Estimates, from a fitted model

For each compound: ML-estimated electron affinity EA [eV]; ML-estimated nanoindentation hardness [GPa]
CsBiZnTe₃, 2.8, 1.04
BaNi₂GeO₄, 2.7, 7.1
lead tetrabromide, 5.0, 0.420
RbSn₂Br₇, 3.6, 0.58
OH₁₂Au₂C₄N₈, 3.3, 1.23